Machine-learning estimates, not calculations

ML-estimated r²SCAN+rVV10 predicts that Pt(111)/Ta$_2$C(01−11) (anti-CdI2 structure) (remark: this method has passed no lab check, and failed one on pairs that react) has a work of separation of 4.69 J m-2.

ML-estimated r²SCAN+rVV10 gives Ru(0001)/N-terminated Ta$_2$N(11−21) (ε-Fe2N structure) (remark: this method has passed no lab check, and failed one on pairs that react) a work of separation of 3.67 J m-2.

ML-estimated r²SCAN+rVV10 gives the GaAs(100)/Si$_3$Ge(110) [diamond structure (100)] interface a work of separation of 3.2 J m-2.

ML-estimated r²SCAN+rVV10 predicts that the BaS$_3$(100)/TlBiS$_2$(0001) interface has a work of separation of 0.46 J m-2.

ML-estimated r²SCAN+rVV10 gives the Hf(10-10)/Au(100) interface a work of separation of 4.14 J m-2.

ML-estimated r²SCAN+rVV10 gives Mg(0001)/Si-terminated Ti$_3$SiC$_2$(0001) (312 MAX structure) (remark: this method has passed no lab check, and failed one on pairs that react) a work of separation of 1.86 J m-2.

ML-estimated r²SCAN+rVV10 predicts that Fm-3m ErSb(100) on Fm-3m PbSe(100) (remark: this method failed a lab check: work of separation) has a work of separation of 1.09 J m-2.

ML-estimated r²SCAN+rVV10 gives P4/mmm NbRu(101) on I4/mmm ZrAl3(001) a work of separation of 3.97 J m-2.